Machine-learning estimates, not calculations

estimated r2SCAN+rVV10 run on Re(0001) (P63/mmc)/LaMg3(100) (Fm-3m) junction finished: work of separation = 2.77 J/m²
estimated r2SCAN+rVV10 run on Ta2Se(001) (P4/nmm)/Ba4As2O(001) (I4/mmm) junction (remark: this method failed a lab check: work of separation) finished: work of separation = 0.45 J/m²
estimated r2SCAN+rVV10 run on MgAu(110) (Pm-3m)/TiTe2(0001) (P-3m1) junction finished: work of separation = 0.88 J/m²
estimated r2SCAN+rVV10 run on TaSb2(001) (C2/m)/MgB9N(10-11) (R-3m) junction (remark: this method failed a lab check: work of separation) finished: work of separation = 3.31 J/m²
estimated r2SCAN+rVV10 run on R-3m PdCoO2(01-12) on P63/mmc Lu(0001) finished: work of separation = 4.34 J/m²
estimated r2SCAN+rVV10 run on Ba2TiO4(001) (P21/c)/Cu2ZnSiS4(010) (Pmn21) junction finished: work of separation = 0.77 J/m²
estimated r2SCAN+rVV10 run on Ni5Ge3(100) (C2)/YSi(010) (Cmcm) junction finished: work of separation = 3.16 J/m²
estimated r2SCAN+rVV10 run on ScPd3(100) (Pm-3m)/Er(10-10) (P63/mmc) junction finished: work of separation = 3.88 J/m²
estimated r2SCAN+rVV10 run on Cr(111) (Im-3m)/TaVO5(101) (Pnma) junction (remark: this method failed a lab check: work of separation) finished: work of separation = 1.97 J/m²
estimated r2SCAN+rVV10 run on NiAl(110) (Pm-3m)/SiO2(10-10) (P3221) junction (remark: this method failed a lab check: work of separation) finished: work of separation = 2.3 J/m²
estimated r2SCAN+rVV10 run on CaTi2O4(001) (Cmcm)/LiC(101) (Immm) junction (remark: this method failed a lab check: work of separation) finished: work of separation = 1.18 J/m²
estimated r2SCAN+rVV10 run on SrZn2P2(0001) (P-3m1)/AgCuS(100) (Cmcm) junction finished: work of separation = 0.83 J/m²
estimated r2SCAN+rVV10 run on BaHfN2(001) (P4/nmm)/HfZrO4(001) (P21) [ferroelectric hafnia (100)] junction finished: work of separation = 0.85 J/m²
estimated r2SCAN+rVV10 run on Sr3SnO(100) (Pm-3m)/Ca3BiN(100) (Pm-3m) junction (remark: this method failed a lab check: work of separation) finished: work of separation = 1.05 J/m²
estimated r2SCAN+rVV10 run on R-3m Bi2Se3(0001) on Fm-3m BaTe(100) finished: work of separation = 0.34 J/m²
estimated r2SCAN+rVV10 run on MgAg(100) (Pm-3m)/NbB(010) (Cmcm) junction finished: work of separation = 3.46 J/m²